Rough figures, taken from calculations and perturbed at random

approximate HSE06 gives the C_S-Se_S complex in bulk 2H-MoS2 (remark: C_S–Se_S(-1) has its parts in two layers) a pair binding energy at total charge -1 of 0.53 eV.
approximate HSE06 gives a complex of a vacancy on the O sublattice and the Sb-on-Ge substitution at nearest-neighbour separation in rutile GeO2 [P42/mnm] a binding energy with the Fermi level at the conduction band's bottom of 1.34 eV.
approximate HSE06 gives the C_N-Y_Al complex in wurtzite AlN a binding energy (positive if they attract) (C_N(+3) + Y_Al(0) → C_N–Y_Al(+3)) of 1.44 eV.
approximate HSE06 gives the P-on-Ge substitution in the first coordination shell of the Bi-on-Ge substitution in germanium a binding energy in the neutral charge state of 0.59 eV.
approximate HSE06 gives the P_Si-V_Si pair in zircon (ZrSiO4) (remark: P_Si–v_Si(+1) can rearrange into a lower defect; the host may rearrange around P_Si–v_Si(+1); P_Si–v_Si can rearrange into a lower defect; v_Si(0) can rearrange into a lower defect; the host may rearrange around v_Si(0); v_Si can rearrange into a lower defect) a binding energy of the complex formed via P_Si(+1) + v_Si(0) → P_Si–v_Si(+1) of -0.01 eV.
approximate HSE06 predicts that a complex of F on the N site and a Sc atom occupying a Ga site in wurtzite GaN has a pair binding energy at total charge 0 of 0.48 eV.
approximate HSE06 gives P replacing a Si atom beside B in place of one C atom in 3C-SiC an association energy for B_C(-1) + P_Si(+1) → B_C–P_Si(0) of 1.34 eV.
approximate HSE06 predicts that the Si-on-C substitution directly beside the Be-on-C substitution in C [Fd-3m] has a fixed-charge binding energy for Be_C(0) + Si_C(0) → Be_C–Si_C(0) of 3.14 eV.
approximate HSE06 predicts that Al substituting for Si paired with an O_i interstitial in β-Si3N4 [P63/m] has a binding energy (attraction positive) for Al_Si(0) + O_i(+1) → Al_Si–O_i(+1) of 0.23 eV.
approximate HSE06 predicts that substitutional aluminum on the hafnium sublattice next to a tantalum atom occupying a hafnium site in polar orthorhombic HfO2 has a fixed-charge binding energy for Al_Hf(-1) + Ta_Hf(+1) → Al_Hf–Ta_Hf(0) of 0.02 eV.
approximate HSE06 gives a C_i interstitial next to a F_i interstitial in diamond cubic Si [Fd-3m] a binding energy of the 0 complex of 1.88 eV.
approximate HSE06 gives a vacant Zn site paired with a vacancy on the Zn site in cubic ZnS (remark: v_Zn–v_Zn(0) can rearrange into a lower defect; v_Zn–v_Zn can rearrange into a lower defect) a binding energy, neutral complex from neutral partners of 0.82 eV.
approximate HSE06 gives Li on Ga's site next to N on O's site in β-Ga2O3 an energy released by the reaction Li_Ga(+1) + N_O(+2) → Li_Ga–N_O(+3) of 4.09 eV.
approximate HSE06 predicts that a nearest-neighbor pair of Si in place of one Hf atom and a Ga atom occupying a Hf site in HfZrO4 [Pc] (an ordered alloy) has a binding energy with pair and constituents neutral of 0.69 eV.
approximate HSE06 predicts that Mg on Al's site next to N on O's site in θ-Al2O3 has a reaction energy gain for Mg_Al(0) + N_O(+2) → Mg_Al–N_O(+2) of 1.2 eV.
approximate HSE06 predicts that a complex of the Al_Zn substitutional defect and the O interstitial at nearest-neighbour separation in InGaZnO4 [P2/m] (an ordered alloy) has a defect-pair binding energy for Al_Zn(+1) + O_i(-2) → Al_Zn–O_i(-1) of 1.83 eV.
approximate HSE06 predicts that a Zr atom occupying a Sc site paired with a vacancy on the O site in bixbyite Sc2O3 has a charge-conserving binding energy for Zr_Sc(-1) + v_O(-1) → Zr_Sc–v_O(-2) of 0.6 eV.
approximate HSE06 predicts that the N_B-V_B complex in h-BN [P63/mmc] (remark: N_B–v_B(+3) can rearrange into a lower defect; a lower state of N_B–v_B(+3) may be missing; N_B–v_B(+3) may not be converged; N_B(+2) may not be converged; v_B can rearrange into a lower defect) has a fixed-charge binding energy for N_B(+2) + v_B(0) + h⁺ → N_B–v_B(+3) of 4.21 eV.
approximate HSE06 predicts that the nearest-neighbour configuration of one Hf atom in place of a host Zr atom and an empty O lattice site in monoclinic ZrO2 has a binding energy for E_F pinned at mid-gap of -0.08 eV.
approximate HSE06 gives the Si_In-W_In complex in bixbyite In2O3 a binding energy (positive if they attract) (Si_In(+1) + W_In(+3) → Si_In–W_In(+4)) of -0.2 eV.
approximate HSE06 predicts that Y occupying one Sn site next to the In_Sn substitutional defect in litharge-type SnO has a charge-neutral pair binding energy of 0.88 eV.
approximate HSE06 gives a Re atom occupying a W site next to a H interstitial in bulk 2H-WS2 (remark: the donor level of Re_W is probably too deep) a binding energy (positive if they attract) (Re_W(0) + H_i(0) → Re_W–H_i(0)) of 1.26 eV.
approximate HSE06 predicts that Ti on Hf's site next to a vacancy of O in hafnon, HfSiO4 has a binding energy of the complex formed via Ti_Hf(0) + v_O(0) → Ti_Hf–v_O(0) of 0.29 eV.
approximate HSE06 gives Sn at a Zn site beside a S_O substitution in wurtzite ZnO a pair binding energy (S_O(0) + Sn_Zn(+2) → S_O–Sn_Zn(+2)) of 0.5 eV.
approximate HSE06 gives the Hf_La-Zr_La pair in hexagonal La2O3 a binding energy at E_F = mid-gap of 0.03 eV.
approximate HSE06 gives N on P's site next to a vacancy of P in zinc-blende InP a binding energy (positive if they attract) (Fermi level at the valence band's top) of 0.16 eV.
approximate HSE06 gives Si on the Al sublattice in the first coordination shell of a single N atom replacing O in rhombohedral LaAlO3 [R-3c] (remark: N_O–Si_Al(+5) may not be converged) an energy gain upon N_O(+4) + Si_Al(+1) → N_O–Si_Al(+5) of 0.03 eV.